Ba15Ga5Pd9Ta6 (C2) was studied in ML-r2SCAN meta-GGA, where its bulk modulus equals 30.0 GPa.
Ag21Al8Ru3Zn4 (C2/m) was studied in ML-r2SCAN meta-GGA, where its bulk modulus equals 116 GPa.
Within ML-r2SCAN meta-GGA, Ag2ZnSiTe4 (I-4) is found to have a bulk modulus of 47.4 GPa.
Within ML-r2SCAN meta-GGA, BaCaGa2N2 (P4mm) is found to have a bulk modulus of 63 GPa.